Machine-learning estimates, not calculations

Crystal & Symmetry & System & Theory & Remark & Result \\
\hline
zinc-blende SiGe & F-43m & Sb on Si's site next to interstitial vanadium (V, which isn't a vacancy), an ordered alloy & ML-predicted HSE06 & shallow levels aren't counted & (+/0) charge transition level above the VBM 0.88 eV \\
beta-Ga2O3 & C2/m & W–Li defect pair (W_{Ga}–Li_{i}) & ML-HSE06 & shallow levels aren't counted & (2+/+) charge transition level above the VBM 3.12 eV \\
α-quartz SiO2 & P3221 & Lu–vacancy defect pair (Lu_{Si}–v_{Si}) & surrogate HSE06 & shallow levels aren't counted & (0/−) charge transition level above the VBM 2.18 eV \\
MgO & - & Li–N defect pair (Li_{Mg}–N_{i}) & ML-estimated HSE06 & shallow levels aren't counted & (+/0) charge transition level above the VBM 1.71 eV \\
ceria (CeO2) & Fm-3m & C–N defect pair (C_{O}–N_{i}) & surrogate HSE06 & shallow levels aren't counted & (7+/5+) charge transition level above the VBM 0.94 eV \\
4H-SiC & P63mc & As–Cr defect pair (As_{C}–Cr_{i}) & ML-estimated HSE06 & shallow levels aren't counted & (3+/2+) charge transition level above the VBM 0.57 eV \\
monoclinic HfO2 & - & Na–H defect pair (Na_{Hf}–H_{i}) & ML-HSE06 & shallow levels aren't counted & (2−/4−) charge transition level above the VBM 4.88 eV \\
beta-Si3N4 & P63/m & Cd on Si's site next to a vacancy of Si & ML-HSE06 & shallow levels aren't counted & (−/2−) charge transition level above the VBM 1.94 eV \\